Output of a DFT surrogate (not simulated directly)

Crystal  Symmetry  Case  Method  Formation energy [eV]
CaFeO3  P21/m  neutral Ca vacancy, Ca-rich  ML-r²SCAN+U  9.64